Estimated by a model fitted to DFT

o-HfO2 (Pca21, No. 29), (Cd_Hf + Nb_Hf) complex by surrogate HSE06 (remark: shallow levels aren't counted) => Ec − ε(0/1−) 5.05 eV
theta-Al2O3 (C2/m), Sc on Al's site next to a vacancy of O by estimated HSE06 => association energy for Sc_Al⁰ + Va_O⁰ → (Sc_Al-Va_O)⁰ (isolated defects minus complex) 0.33 eV